Surrogate-model predictions

- cubic ThO2(110) on a 1:2 ordered perovskite Ba3MgNb2O9(11-20) substrate: ML-estimated r²SCAN+rVV10 work of separation per unit area 1.15 J m⁻²
- cubic Si(110) on a chalcopyrite AgGaTe2(101) substrate: ML-estimated r²SCAN+rVV10 work of separation per unit area 1.39 J m⁻²
- cubic TiRu(111) on a rhombohedral BiI3(0001) substrate: ML-estimated r²SCAN+rVV10 (remark: this method failed a lab check: work of separation) work of separation per unit area 1.44 J m⁻²
- cubic TiCoSb(100) on a cubic LiCl(100) substrate: ML-estimated r²SCAN+rVV10 work of separation per unit area 0.53 J m⁻²
- Fm-3m ZrN(100) on Fm-3m Ir(111): ML-estimated r²SCAN+rVV10 work of separation per unit area 3.73 J m⁻²
- F-43m GaAs(110) on P4/nmm CaHBr(001): ML-estimated r²SCAN+rVV10 work of separation per unit area 0.22 J m⁻²
- R-3m RbSmSe2(0001) on P42/mnm FeGa3(111): ML-estimated r²SCAN+rVV10 work of separation per unit area 0.46 J m⁻²
- NaCl-type TbAs(100) on a cubic InSb(100) substrate: ML-estimated r²SCAN+rVV10 (remark: this method failed a lab check: work of separation) work of separation per unit area 0.7 J m⁻²
- body-centered cubic Li(110) on a trigonal CaMg2Bi2(10-11) substrate: ML-estimated r²SCAN+rVV10 (remark: this method failed a lab check: work of separation) work of separation per unit area 0.87 J m⁻²
- trigonal NiTe2(0001) on an α-Bi2Ti4O11(201) substrate: ML-estimated r²SCAN+rVV10 (remark: this method failed a lab check: work of separation) work of separation per unit area 0.3 J m⁻²
- body-centered cubic Li(110) on an orthorhombic Al4CO4(010) substrate: ML-estimated r²SCAN+rVV10 (remark: this method failed a lab check: work of separation) work of separation per unit area 1.14 J m⁻²
- Pbcn W2C(010) on Pm-3m TmMg(110): ML-estimated r²SCAN+rVV10 work of separation per unit area 3.92 J m⁻²
- rhombohedral TlSbTe2(0001) on a cubic BP(110) substrate: ML-estimated r²SCAN+rVV10 work of separation per unit area 0.5 J m⁻²
- Pnma IrSi(010) on P42/mnm RuO2(101): ML-estimated r²SCAN+rVV10 work of separation per unit area 2.93 J m⁻²
- Pm-3m BaNbO3(100) on I-4 ZnAl2Te4(100): ML-estimated r²SCAN+rVV10 (remark: this method failed a lab check: work of separation) work of separation per unit area 0.65 J m⁻²
- hexagonal Zr(0001) on a cubic TaN(100) substrate: ML-estimated r²SCAN+rVV10 work of separation per unit area 3.53 J m⁻²
- cubic SrHg(110) on a tetragonal NbTe4(100) substrate: ML-estimated r²SCAN+rVV10 work of separation per unit area 1.3 J m⁻²
- cubic CsPbF3(110) on a chalcopyrite CuAlTe2(110) substrate: ML-estimated r²SCAN+rVV10 work of separation per unit area 0.84 J m⁻²
- fluorite-structured BaF2(111)/Os(0001) interface: ML-estimated r²SCAN+rVV10 (remark: this method failed a lab check: a work of adhesion's change between two substrates) interface separation energy 0.67 J m⁻²
- zircon-type YVO4(110) on an orthorhombic SrCaSn(100) substrate: ML-estimated r²SCAN+rVV10 work of separation per unit area 0.92 J m⁻²
- I4/mmm TiAl3(112) on Pm-3n Nb3Sn(100): ML-estimated r²SCAN+rVV10 work of separation per unit area 3.54 J m⁻²
- F-43m InP(110) on P31c Ge3N4(10-10): ML-estimated r²SCAN+rVV10 work of separation per unit area 1.65 J m⁻²
- Pm-3m NiAl(110) on I4/mmm Mn2Au(001): ML-estimated r²SCAN+rVV10 work of separation per unit area 2.84 J m⁻²
- tetragonal TaTe4(100) on a cubic Co2MnGa(110) substrate: ML-estimated r²SCAN+rVV10 work of separation per unit area 1.45 J m⁻²